# Surrogate-model predictions for materials that may not exist

Q: What does an ML model of the study of a defect (r2SCAN+rVV10, against HSE06's band edges) give for Si on the Sb site in ScSb3Te6 (space group R-3m, rhombohedral) (remark: further charges may be stable)?
A: The defect formation energy (DFE) with E_F at the center of the band gap, under defect-favoring growth conditions is 0.65 eV.

Task: estimate the ML-r2SCAN with HSE06 band edges result for Nd on the Zn site in ZnAu2F8 (space group P2_1/c, monoclinic) (in the growth regime where the defect forms most readily) (remark: further charges may be stable).
Answer: formation energy with the Fermi level at midgap 1.54 eV